Surrogate-model predictions

Calculations on substitutional Sb on the Si site next to F at a site normally held by C in 4H-SiC (space group P63mc) with estimated HSE06 yield a complex binding energy for total charge +2 of 0.9 eV.
With surrogate r2SCAN, we obtain for C_Te + V_Te complex in the 0 charge state in CdTe (zinc-blende) a rate-limiting migration barrier of 1.64 eV.
Calculations on the W_Y-Co_i pair in bixbyite Y2O3 with ML-HSE06 yield an energy gain upon W_Y(+1) + Co_i(0) → W_Y–Co_i(+1) of 0.79 eV.
Calculations on a single Hf atom replacing Al with Na at an interstitial site as its nearest neighbour in α-Al2O3 with ML-HSE06 (remark: shallow levels aren't counted) yield a -1/-2 level, VBM-referenced of 7.71 eV.
With surrogate HSE06, we obtain for the Y_Hf-Hf_i pair in monoclinic HfO2 (remark: shallow levels aren't counted) a E_C − ε(+2/+1) of 1.66 eV.
Calculations on the O_i defect with the C-on-O substitution as its nearest neighbour in α-quartz SiO2 with ML-predicted HSE06 (remark: shallow levels aren't counted) yield a -1/-2 charge-state transition energy above the VBM of 6.69 eV.
Calculations on interstitial C next to interstitial Cu in rutile GeO2 with surrogate HSE06 yield a binding energy when E_F lies at mid-gap of 0.32 eV.
Calculations on a vacant Ti site immediately neighbouring S occupying one O site in rutile TiO2 with surrogate HSE06 (remark: shallow levels aren't counted) yield a +4/+2 level, VBM-referenced of 1.48 eV.
With ML-estimated HSE06, we obtain for Li on Ga's site next to a vacancy of Ga in wurtzite GaN (remark: shallow levels aren't counted) a thermodynamic charge transition level (0/-1) from the valence band of 1.27 eV.
With ML-predicted HSE06, we obtain for Ba on Al's site next to Sn on Al's site in w-AlN a binding energy with the Fermi level at the conduction band's bottom of -0.05 eV.
Calculations on aluminum on the silicon site next to magnesium in place of one hafnium atom in HfSiO4 (space group I41/amd) with estimated HSE06 yield an energy released by the reaction Al_Si(0) + Mg_Hf(+1) → Al_Si–Mg_Hf(+1) of 0.72 eV.
With surrogate HSE06, we obtain for substitutional Re on the Ga sublattice next to Zn substituting for Ga in zinc-blende GaP a complex binding energy with E_F at mid-gap of 0.29 eV.
With ML-predicted r2SCAN, we obtain for Pt atom at an interstitial site [+1] in ZrO2 (space group P42/nmc) (tetragonal) a long-range migration barrier of 1.94 eV.
Calculations on a single Cr interstitial paired with one N atom in place of a host O atom at nearest-neighbour distance in MgO (space group Fm-3m) with surrogate HSE06 yield a binding energy (attraction positive) for N_O(0) + Cr_i(+3) → N_O–Cr_i(+3) of 0.84 eV.
With ML-predicted HSE06, we obtain for a Mo atom occupying a La site paired with a N_i interstitial in hexagonal La2O3 (space group P-3m1) (remark: shallow levels aren't counted) a location of ε(-3/-4) above the valence band edge of 5.16 eV.
Calculations on an interstitial Fe atom paired with the Li_i defect at nearest-neighbour distance in diamond-cubic Ge (space group Fd-3m) with ML-estimated HSE06 (remark: shallow levels aren't counted) yield a location of ε(+2/+1) above the valence band edge of 0.18 eV.
With estimated r2SCAN, we obtain for interstitial As atoms, q = +1 in SnO2 (space group P42/mnm) (rutile) a migration barrier of 0.73 eV.
Calculations on Pt(i), q = +2 in SnO (tetragonal) with ML-HSE06 yield a migration barrier of 1.16 eV.
With ML-estimated HSE06, we obtain for O on P's site next to interstitial Na in ZB InP a binding energy at E_F = mid-gap of -0.16 eV.
With ML-predicted HSE06, we obtain for a complex of Be replacing an O atom and Zr replacing a Be atom in wurtzite BeO (remark: shallow levels aren't counted) a transition level above valence band (+6/+5) of 1.22 eV.
Calculations on a nearest-neighbor pair of a Li interstitial and Sr at a B site in c-BN with ML-predicted HSE06 yield a E_B (neutral) of 5.86 eV.
With ML-HSE06, we obtain for Ca on In's site next to Na on In's site in bixbyite In2O3 (space group Ia-3) a binding energy (positive if they attract) (Ca_In(-1) + Na_In(0) → Ca_In–Na_In(-1)) of 0.73 eV.
With surrogate HSE06, we obtain for a complex of the P-on-O substitution and Li occupying one Ga site at nearest-neighbour separation in β-Ga2O3 a binding energy (positive if they attract) (Li_Ga(-2) + P_O(-1) → Li_Ga–P_O(-3)) of -0.97 eV.
Calculations on an interstitial C atom immediately neighbouring the P-on-Si substitution in zinc-blende SiGe (space group F-43m) (an ordered alloy) with estimated HSE06 (remark: shallow levels aren't counted) yield a +1/0 thermodynamic level below the CBM of 0.63 eV.
Calculations on Pt(Ag) diffusing via V(Ag) in Ag (space group Fm-3m) (fcc) with estimated r2SCAN yield a migration barrier of 0.88 eV.
Calculations on Ag at a site normally held by Sc next to Mo at a site normally held by Sc in bixbyite Sc2O3 with surrogate HSE06 (remark: shallow levels aren't counted) yield a transition level above valence band (0/-1) of 3.14 eV.
Calculations on Fe on Si's site next to Mg on Si's site in β-Si3N4 with ML-HSE06 yield a binding energy in the neutral charge state of 1.01 eV.
Calculations on substitutional Be on the In site directly beside substitutional Cd on the Zn site in InGaZnO4 (space group P2/m) (an ordered alloy) with surrogate HSE06 (remark: shallow levels aren't counted) yield a thermodynamic charge transition level (+1/0) from the valence band of 0.43 eV.
With ML-HSE06, we obtain for Si at a site normally held by Zr and an interstitial O atom on neighbouring sites in zircon-type ZrSiO4 a binding energy at E_F = the valence band's top of 1.06 eV.
With estimated HSE06, we obtain for the Re_La-Be_i complex in rhombohedral LaAlO3 (remark: shallow levels aren't counted) a ε(+5/+4) referenced to the valence band edge of 1.27 eV.
With estimated r2SCAN, we obtain for B-site La with an adjacent B vacancy [+3] in zinc-blende BAs a migration barrier of 4.02 eV.
With ML-predicted HSE06, we obtain for Cd on interstitial sites carrying total charge 0 in bulk 2H-WSe2 a hopping barrier for long-range diffusion of 1.17 eV.